ML estimates for materials that may not exist (not first-principles results)

[ML-r²SCAN with HSE06's shift] a-Sc0.62Zr0.38Ox (remark: a learned potential made the glass; this method failed a lab check): estimated Tauc gap = 5.24 eV
[ML-r²SCAN with HSE06's shift] a-Al0.6Nb0.4Ox (remark: a learned potential made the glass; this method failed a lab check): estimated Tauc gap = 4.38 eV